Values estimated by a neural network (not calculations)

ML-r2SCAN+rVV10 with HSE06 band edges predicts that Li substituting for Cd (Li_Cd) in tetragonal MgCd3Te4 (I-42m, tetragonal) (growth conditions giving the lowest defect formation energy) (remark: further charges may be stable) has a formation energy with Fermi level in mid gap of 0.2 eV.